Rough figures, taken from calculations and perturbed at random

Calculations on N substituting for O next to N in place of one O atom in monoclinic HfO2 with approximate HSE06 yield a transition level for +3/+2 relative to the VBM of 2.36 eV.